Approximate values: calculated results with some random noise added.

For the association energy (neutral pair from neutral constituents, isolated defects minus complex) of the arsenic–fluorine complex (AsSi–FO) in α-quartz SiO2 (P3221, trigonal) (remark: the host may rearrange around F_O(0)), approximate HSE06 yields 5.33 eV.
Here the (+2/+1) level relative to the valence band maximum for the fluorine–vacancy complex (FO–VIn) in bixbyite In2O3 (remark: the host may rearrange around F_O–v_In(+2); the host may rearrange around F_O–v_In(+1)) is given by approximate PBE0 as about 1.1 eV.
The short answer is that the approximate HSE06 association energy (neutral pair from neutral constituents, isolated defects minus complex) for the carbon–scandium complex (CN–ScGa) in wurtzite GaN (P63mc, hexagonal) is 0.1 eV.
This section concerns the Sb-for-Ge substitution at plane 4, site 3 (3 Ge + 1 Si coordination) in a-Ti0.50(Si,Ge)0.50-on-Si0.5Ge0.5 contact sample 9, whose segregation energy ΔE_seg vs. bulk in approximate r2SCAN (VASP, relaxed, spin orbit: False) is -0.58 eV.
The value we adopt for the approximate r2SCAN (Ansatz, relaxing) ΔE_seg per defect of the Co Σ5(210) grain boundary with B at interstitial site 1 is -2.04 eV.
In approximate HSE06, the E_mig for 3D diffusion associated with Ru_i migration in cubic SiC (F-43m, cubic, 3C, q = +2) is about 3.53 eV.
Result for the tin–vacancy complex (SnIn–VGa) in monoclinic InGaZnO4 (P2/m, monoclinic, ordered mixed crystal), approximate HSE06 level, metastable (0/-1) level's depth below the conduction band minimum: 2.06 eV.
We report the approximate r2SCAN energy to transfer the dopant from the GaAs interior to the interface for Mn in place of Ga or In at the interface of In0.25Ga0.75As on GaAs(001) (1.56×10¹⁴ per cm²) as about -0.2 eV.
System: the vacancy–fluorine complex (V_Ca–F_i) in cubic CaF2 (Fm-3m, cubic); functional: approximate HSE06; (0/-1) level's depth below the conduction band minimum: about 8.0 eV.
In the case of the R-3c TeO3(11-20)/P-4m2 CdZnTe2(100) [zincblende (110)] interface, the separation work from approximate r2SCAN+rVV10 is about 1.5 J m-2.
Estimated association energy ((Ca_Al-Ge_Al) (q = -2) formed from Ca_Al (q = -1) + Ge_Al (q = -1), isolated defects minus complex) for the calcium–germanium complex (CaAl–GeAl) in α-Al2O3 (approximate HSE06): about 0.4 eV.
The value we adopt for the approximate HSE06 association energy (neutral pair from neutral constituents, isolated defects minus complex) of the titanium–hydrogen complex (Ti_Si–H_i) in 4H-SiC is 0.8 eV.
The approximate r2SCAN activation energy of the diffusion coefficient for Mn migration by the vacancy mechanism in Ag (Fm-3m, fcc, on Ag's site, paired with a vacancy of Ag) is 1.34 eV.
[approximate r2SCAN (Ansatz, relaxing)] The ΔE_seg per defect for a Σ3(111) grain boundary in Ir with H at interstitial sites 2 and 3 (2-fold supercell) is about -0.43 eV.
At the approximate HSE06 level, the association energy ((O_i-O_i) (q = 0) formed from O_i (q = 0) + O_i (q = 0), isolated defects minus complex) for the oxygen–oxygen complex (O_i–O_i) in 4H-SiC (P63mc, hexagonal) is 1.29 eV.
